Surrogate-model predictions for known or invented materials

1. GaAs0.875P0.125/In0.0625Al0.1875Ga0.75As on GaAs(001): ML-HSE06 with spin–orbit coupling (remark: this method failed a lab check) conduction band lineup (In0.0625Al0.1875Ga0.75As measured from GaAs0.875P0.125) 0.00 eV
2. In0.75Ga0.25As/In0.625Al0.375As0.875P0.125 on InP(001): ML-HSE06 with spin–orbit coupling (remark: this method failed a lab check) conduction band lineup (In0.625Al0.375As0.875P0.125 measured from In0.75Ga0.25As) 0.52 eV